Calculated results with some random noise added

Formula & Space group & System & Method & Remark & Result \\
\hline
monoclinic ZrO2 & - & nearest-neighbor pair of a H interstitial and C substituting for O & approximate HSE06 & - & thermodynamic charge transition level (+3/+1) from the valence band 2.71 eV \\
wurtzite ZnO & - & vacancy on the Zn sublattice and In substituting for Zn on neighbouring sites & approximate HSE06 & - & transition level above valence band (+1/0) 0.53 eV \\
wurtzite BeO & - & fluorine atom occupying an oxygen site paired with a beryllium vacancy & approximate HSE06 & - & transition level above valence band (0/-1) 2.2 eV \\
C & Fd-3m & interstitial C directly beside Mg on the C sublattice & approximate HSE06 & Mg_C–C_i(+1) has rearranged away from the named sites & +1/-1 charge-state transition energy above the VBM 2.98 eV \\
zinc-blende GaP & - & complex of a vacancy left by a missing Ga atom and N at a site normally held by P at nearest-neighbour separation & approximate HSE06 & N_P–v_Ga can rearrange into a lower defect & -2/-3 ionization level above the VBM 1.1 eV \\
zinc-blende BAs & - & single As atom replacing B in the first coordination shell of the B vacancy & approximate HSE06 & - & transition level above valence band (+1/0) -0.24 eV \\
HfZrO4 & Pc & 1NN complex of the C-on-O substitution with N at a site normally held by O, an ordered alloy & approximate HSE06 & the host may rearrange around C_O–N_O(+7); C_O–N_O(+7) may not be converged; C_O–N_O(+5) may not be converged; a level of C_O–N_O may be missing & ε(+7/+5) above the valence band maximum 0.6 eV \\
cuprite Cu2O & - & complex of a V_Cu vacancy and a missing O atom & approximate HSE06 & - & position of the 0/-1 level above the VBM 0.62 eV \\
α-Al2O3 & - & Ga on Al's site next to interstitial O & approximate HSE06 & - & thermodynamic charge transition level (0/-2) from the valence band 4.92 eV \\
InGaZnO4 & P2/m & N occupying one O site paired with Zn on the Ga sublattice at nearest-neighbour distance, an ordered alloy & approximate HSE06 & N_O–Zn_Ga(+3) may not be converged; the host may rearrange around N_O–Zn_Ga(+2) & ε(+3/+2) − E_V 1.69 eV \\
wurtzite GaN & - & Mn_Ga-O_N complex & approximate HSE06 & - & transition level above valence band (+2/+1) 0.2 eV \\
α-quartz SiO2 & - & single Al atom replacing Si as a nearest neighbour of C substituting for O & approximate HSE06 & Al_Si–C_O(-1) is lower with its parts further apart; Al_Si–C_O(-3) has rearranged away from the named sites; Al_Si–C_O(-3) may not be converged & transition level above valence band (-1/-3) 5.99 eV \\
anatase TiO2 & I41/amd & Y at a site normally held by Ti and Y occupying one Ti site on neighbouring sites & approximate HSE06 & the host may rearrange around Y_Ti–Y_Ti(+1) & ε(+1/0) referenced to the valence band edge 1.04 eV \\
wurtzite AlN & - & one C atom in place of a host N atom adjacent to Zr occupying one Al site & approximate HSE06 & C_N–Zr_Al(+4) may not be converged & E(+4/+3) − E_VBM 0.48 eV \\
monoclinic HfO2 & - & nearest-neighbor pair of Nb on the Hf site and substitutional N on the O sublattice & approximate HSE06 & the host may rearrange around N_O–Nb_Hf(+4) & (+5/+4) level measured from the valence band maximum 1.06 eV \\
β-Ga2O3 & - & complex of magnesium on the gallium site and zinc substituting for gallium & approximate HSE06 & the host may rearrange around Mg_Ga–Zn_Ga(+1) & transition level above valence band (+1/0) 0.5 eV \\
zinc-blende InP & - & Mg on the In sublattice immediately neighbouring Mg occupying one In site & approximate HSE06 & the host may rearrange around Mg_In–Mg_In(0) & 0/-2 charge-state transition energy above the VBM -0.04 eV \\
tetragonal GeO2 & - & Ga substituting for Ge & approximate HSE06 & - & ε(0/-1) − E_V 0.32 eV \\
c-BN & - & first-neighbour pair formed by Mg substituting for B and a single C atom replacing N & approximate HSE06 & - & location of ε(+1/0) above the valence band edge -0.01 eV \\
hafnon (HfSiO4) & - & F_O-Y_Hf pair & approximate HSE06 & the host may rearrange around F_O–Y_Hf(-2) & transition level above valence band (0/-2) 6.19 eV \\
c-Si & - & S_Si substitution beside substitutional Pt on the Si sublattice & approximate HSE06 & - & location of ε(0/-2) above the valence band edge 0.78 eV \\
4H-SiC & - & single O interstitial and the F_C substitutional defect side by side & approximate HSE06 & - & ε(+1/0) referenced to the valence band edge 2.4 eV \\
2H-WSe2 & P63/mmc & V_W vacancy & approximate HSE06 & at or just beyond a band edge in HSE06 & +1/0 thermodynamic level (from VBM) 0.19 eV \\
zinc-blende GaAs & F-43m & nearest-neighbour pair of B at a site normally held by Ga and As substituting for Ga & approximate HSE06 & - & +1/0 level, VBM-referenced 0.97 eV \\